Values estimated by a neural network for real and hypothetical materials (not first-principles results).

With ML-r²SCAN+rVV10, we obtain for As3KSn3 (space group Pnma) a valence-band hole effective mass of 0.57 m_0.

With ML-r²SCAN+rVV10, we obtain for hafnium silicon tungsten oxide glass (Si/(Hf+Si+W) = 0.19, W/(Hf+Si+W) = 0.04) (remark: a learned potential made the glass) a volumetric mass density of 7.86 g/cm3.

With ML-r²SCAN, we obtain for W and P on each other's sites in BaO12P2W2 (space group P21/c) (charge: 0) a formation energy of a pair of neighbouring anti-site defects of 2.69 eV.

Calculations on C4H5O3F3 (space group C2) with ML-r²SCAN yield a high-frequency dielectric constant ε_∞ (r2SCAN) of 2.19.

Calculations on ordered Si0.975Ge0.025C (space group P3m1) with ML-HSE06 yield a predicted VBM–CBM gap of 2.72 eV.

Calculations on the (21-31) surface of Ac4Cu3WO12 (space group R-3c) with ML-RPBE yield a RPBE-calculated hydrogen adsorption energy ΔE_H* of -1.07 eV.

Calculations on Tl(0001) in contact with BeAl2O4(100) with ML-r²SCAN+rVV10 with HSE06 band edges yield a Schottky barrier height for electrons of 4.76 eV.

Calculations on C14H12N2O4 (space group P-1) with ML-r²SCAN+rVV10 yield a valence-band hole effective mass of 7.1 m_0.

Calculations on the (010) Au9Sn2Sr3 surface (space group Immm) with ML-r²SCAN yield a work function Φ of 3.87 eV.

Calculations on the (11-1) surface of Y3TiNb8 (space group Cm) with ML-r²SCAN yield a surface energy of 1.63 J/m^2.

Calculations on AgCF3O3Se (space group R-3) (carriers: electrons) with ML-HSE06 with spin-orbit coupling where it matters, over all directions yield an average electron effective mass of 0.90 m_0.

Calculations on Si(OH)3 (space group P212121) with ML-r²SCAN yield an electronic part of the relative permittivity (ε_el) of 2.39.